Machine-learning estimates, not calculations

Formula  Space group  Case  Functional  Remark  Result
InGaZnO4  P2/m  Mg on Ga's site next to interstitial Ga, an ordered alloy  estimated HSE06  -  binding energy when E_F lies at the valence band's top 1.68 eV
alpha-quartz SiO2  P3221  arsenic at a silicon site next to hafnium at a silicon site  ML-predicted HSE06  shallow levels aren't counted  transition level above valence band (+1/-1) 4.12 eV
ZnSe  F-43m  diffusing S interstitials carrying total charge 0, zinc-blende  ML-predicted HSE06  -  migration barrier 0.73 eV
wurtzite GaN  -  Mn in interstitial configuration in the +1 charge state  surrogate r2SCAN  -  kinetic barrier to long-range diffusion 1.58 eV
silicon  -  Ni atom at an interstitial site beside Pd at a Si site  ML-predicted HSE06  shallow levels aren't counted  0/-1 charge-state transition energy above the VBM 0.83 eV
bixbyite scandia  Ia-3  interstitial vanadium diffusion, q = +2  ML-estimated DFT-r2SCAN  -  migration barrier 2.33 eV
zinc-blende GaP  F-43m  La_Ga-H_i pair  ML-predicted HSE06  shallow levels aren't counted  ε(+1/-1) − E_V 1.37 eV
rutile GeO2  P42/mnm  single Cu interstitial as a nearest neighbour of a single Ge interstitial  ML-predicted HSE06  shallow levels aren't counted  transition level above valence band (+1/0) 3.62 eV
zinc-blende AlAs  -  interstitial H next to interstitial Ni  surrogate HSE06  -  energy lowering upon pairing, H_i(-1) + Ni_i(0) → H_i–Ni_i(-1) 0.44 eV
La2O3  -  Br interstitial carrying total charge -1, hexagonal  ML-r2SCAN  -  migration enthalpy 0.98 eV
SnO  -  interstitial Fe atoms with charge +2, tetragonal  surrogate HSE06  -  rate-limiting migration barrier 0.66 eV
diamond  -  Sb_C-Sn_C pair  ML-estimated HSE06  shallow levels aren't counted  transition level below conduction band (+2/+1) 4.94 eV
polar orthorhombic HfO2  -  Ni_Hf substitutional defect next to La substituting for Hf  ML-HSE06  -  binding energy, neutral complex from neutral partners 0.97 eV
4H-silicon carbide  P6_3mc  complex formed by a vanadium atom occupying a Si lattice site and Ni at an interstitial site  ML-estimated HSE06  shallow levels aren't counted  transition level above valence band (+1/0) 1.22 eV
zinc-blende GaAs  -  single Ge atom replacing Ga directly beside interstitial Be  ML-HSE06  -  charge-neutral pair binding energy 0.27 eV
β-Ga2O3  -  C_Ga-V_Ga complex  estimated HSE06  shallow levels aren't counted  energy of the +2/+1 transition above the valence band top 1.2 eV
tetragonal rutile SnO2  -  In_Sn-Zr_Sn complex  estimated HSE06  shallow levels aren't counted  ε(+1/0) referenced to the valence band edge 0.24 eV
zinc-blende CdTe  -  1NN complex of substitutional Y on the Cd site with F substituting for Te  ML-estimated HSE06  -  binding energy (positive if they attract) (Fermi level at mid-gap) 0.06 eV
In2O3  -  +2 state of the C interstitial, bixbyite  ML-estimated r2SCAN  -  long-range migration barrier 1.56 eV
bulk 2H-WS2  -  Ge on W's site next to Si on S's site  estimated HSE06  -  equilibrium binding energy at the conduction band's bottom -0.66 eV
BN  P63/mmc  Re migration by the interstitial mechanism, hexagonal, charge +1  surrogate r2SCAN  -  energy barrier for diffusion (excluding formation) 0.59 eV
zircon-type HfSiO4  -  interstitial Ni directly beside Mg substituting for Si  surrogate HSE06  shallow levels aren't counted  -1/-2 thermodynamic level below the CBM 2.65 eV
beta-Si3N4  -  Sc_Si-Si_N complex  estimated HSE06  shallow levels aren't counted  +3/+2 thermodynamic level (from VBM) 1.33 eV
AlN  -  vacancy-assisted As on Al sites (with V_Al) in charge state -1, wurtzite  estimated HSE06  -  migration barrier 2.93 eV